Surrogate-model predictions

When P42/mbc SeO2(100) on P21/m ZrSe3(001) is calculated with ML-predicted r2SCAN+rVV10, the work of separation is 0.15 J/m².
We ran ML-predicted r2SCAN+rVV10 on cubic V(100) on top of orthorhombic Nb₂C(201) and found that its work of separation is 5.35 J/m².
We ran ML-predicted r2SCAN+rVV10 on cubic NbIr₃(111) on top of tetragonal CdAs₂(110) (remark: this method failed a lab check: work of separation) and found that its work of separation is 2.54 J/m².
We ran ML-predicted r2SCAN+rVV10 on Fm-3m Ni(100) on P-62m SrP(10-10) (remark: this method failed a lab check: work of separation) and found that its work of separation is 2.69 J/m².
When a Zr(0001)/V₂C(111) stack is calculated with ML-predicted r2SCAN+rVV10 (remark: this method has passed no lab check, and failed one on pairs that react), the work of separation is 4.16 J/m².
When an Ir(001)/BeO(112̄0) stack is calculated with ML-predicted r2SCAN+rVV10 (remark: this method failed a lab check: a work of adhesion's change between two substrates), the work of separation is 1.09 J/m².
We ran ML-predicted r2SCAN+rVV10 on P6/mmm LaCu2(0001) on P6/mmm SrPd5(10-10) and found that its work of separation is 3.74 J/m².
When CuAu(101) on Li2O(110) (antifluorite structure) is calculated with ML-predicted r2SCAN+rVV10 (remark: this method failed a lab check: a work of adhesion's change between two substrates), the work of separation is 1.17 J/m².
We ran ML-predicted r2SCAN+rVV10 on cubic ZnGa₂O₄(100) on top of tetragonal SnO(001) and found that its work of separation is 0.83 J/m².
We ran ML-predicted r2SCAN+rVV10 on Pmmn Cu3Al(001) on Pnma LaAsTe(001) (remark: this method failed a lab check: work of separation) and found that its work of separation is 1.39 J/m².
When a RuAl(110)/NbN(110) stack is calculated with ML-predicted r2SCAN+rVV10 (remark: this method has passed no lab check, and failed one on pairs that react), the work of separation is 3.83 J/m².
When cubic Cu(111) on top of rhombohedral Ni₃Se₂(101̄1) is calculated with ML-predicted r2SCAN+rVV10, the work of separation is 1.79 J/m².
We ran ML-predicted r2SCAN+rVV10 on hexagonal TaB₂(0001) on top of hexagonal Sm(0001) and found that its work of separation is 3.81 J/m².
When cubic Fe₄N(100) on top of cubic KMgH₃(100) is calculated with ML-predicted r2SCAN+rVV10 (remark: this method failed a lab check: work of separation), the work of separation is 0.54 J/m².
We ran ML-predicted r2SCAN+rVV10 on hexagonal WN(0001) on top of tetragonal TiGa₃(112) and found that its work of separation is 4.46 J/m².
When hexagonal Zr(101̄0) on top of tetragonal CdSiAs₂(110) is calculated with ML-predicted r2SCAN+rVV10 (remark: this method failed a lab check: work of separation), the work of separation is 2.69 J/m².